Estimates for ideal, clean interfaces

Q: What does ML-r2SCAN+rVV10 give for cubic GaSb(111)A/hexagonal CdSe(0001)A?
A: The work of separation is 0.91 J/m².

Task: estimate the ML-r2SCAN+rVV10 result for trigonal TiTe2(0001)/cubic CuS2(110).
Answer: work of separation 0.25 J/m²

Q: What does ML-r2SCAN+rVV10 give for cubic TbHg(100)/tetragonal Ta2B(001)?
A: The work of separation is 3.48 J/m².

Task: estimate the ML-r2SCAN+rVV10 result for hexagonal ZnO(0001)A/cubic Ag2MoO4(111).
Answer: work of separation 1.2 J/m²

Q: What does ML-r2SCAN+rVV10 give for P63/mmc Al5C3N(0001) on Fm-3m PbSe(111)?
A: The work of separation is 0.4 J/m².

Q: What does ML-r2SCAN+rVV10 give for tetragonal TiGa3(001)/orthorhombic V3B4(001)?
A: The work of separation is 4.38 J/m².

Task: estimate the ML-r2SCAN+rVV10 result for cubic Rb2Se(110)/orthorhombic ZrGeTe4(010).
Answer: work of separation 0.35 J/m²

Task: estimate the ML-r2SCAN+rVV10 result for Ca(001) on CaCO3(10−14) (calcite structure) (remark: this method failed a lab check: a work of adhesion's change between two substrates).
Answer: work of separation 0.85 J/m²

Task: estimate the ML-r2SCAN+rVV10 result for P-421m BaS3(101) on P63/mmc YSF(0001).
Answer: work of separation 0.81 J/m²

Q: What does ML-r2SCAN+rVV10 give for hexagonal MnSb(10-11)/cubic Al(100)?
A: The work of separation is 1.94 J/m².

Task: estimate the ML-r2SCAN+rVV10 result for cubic NbC(100)/hexagonal Ru7B3(11-20).
Answer: work of separation 3.7 J/m²

Q: What does ML-r2SCAN+rVV10 give for tetragonal V3S(110)/cubic Ir(111)?
A: The work of separation is 4.58 J/m².

Task: estimate the ML-r2SCAN+rVV10 result for Pnma TiB(101) on F-43m BeTe(110) (remark: this method failed a lab check: work of separation).
Answer: work of separation 1.9 J/m²

Task: estimate the ML-r2SCAN+rVV10 result for P-6m2 NbN(10-10) on P6/mmm NbAu2(11-20).
Answer: work of separation 2.37 J/m²

Task: estimate the ML-r2SCAN+rVV10 result for orthorhombic Pd3Te2(021)/cubic Au(100).
Answer: work of separation 1.99 J/m²

Q: What does ML-r2SCAN+rVV10 give for cubic RuAl(110)/trigonal Ag2F(10-10)?
A: The work of separation is 2.33 J/m².